Estimates, from a fitted model

Near room temperature, the ML-estimated electron affinity of Se$_{0.95}$Te$_{0.05}$ is 5.44 electronvolts.